Estimates, from a fitted model

For each compound: ML-estimated atomic volume Ω [Å³]; ML-estimated room-temperature thermal conductivity [W m⁻¹ K⁻¹]; ML-estimated Debye temperature θ_D [kelvin]
C<sub>6.8</sub>Ag<sub>0.2</sub>IOF<sub>4</sub>: 14.93 1.6 181
C2/m AuBr<sub>2</sub>F<sub>9</sub>NS<sub>7</sub>: 19.38 1.0 147
NbO<sub>2</sub>Cl<sub>2</sub>: 20.3 2.5 257
Sn<sub>3</sub>In<sub>6</sub>Cs<sub>2</sub>Te<sub>14</sub>: 37.4 0.46 139
MgSr<sub>3</sub>Sb<sub>2</sub>O<sub>9</sub>: 12.84 2.7 466
Im-3m CoDy4Ga12: 18.27 23 330
Br<sub>3</sub>Zn<sub>2</sub>: 28.7 1.2 151
TbH<sub>2</sub>SeO<sub>5</sub>F: 11.74 1.5 343
Cs1.7Rb0.3TeI6: 44.6 0.43 104
VMg<sub>2</sub>LuSi<sub>2</sub>O<sub>10</sub>: 11.53 2.7 550
WCu<sub>2</sub>C<sub>3</sub>SeSb<sub>3</sub>: 18.91 4.6 227
RhSrO<sub>3</sub>: 12.10 3.7 412
FeCrTm<sub>2</sub>S<sub>6</sub>: 19.06 1.3 309
Sr2GdCuSeF7: 15.75 1.1 309
In<sub>9</sub>Lu<sub>26</sub>Ni<sub>8</sub>: 23.7 10 205
MnAgBr4O12: 15.04 1.3 226
Y<sub>0.75</sub>Sc<sub>0.25</sub>Rh: 19.03 72 286
Mo<sub>2</sub>InH<sub>6</sub>NO<sub>9</sub>: 11.35 1.5 314
I4/mmm Ca<sub>1.3</sub>Nd<sub>0.7</sub>CoO<sub>4</sub>: 12.13 2.8 452
Er26Ni8Al9: 23.4 5.5 219
Nd2Bi: 30.9 5.7 188
Yb<sub>6</sub>S<sub>0.94</sub>Se<sub>0.06</sub>O<sub>12</sub>: 12.63 3.3 388
Bi<sub>2</sub>Sc: 26.7 18 172
FeNdKC<sub>6</sub>N<sub>6</sub>: 18.18 2.6 274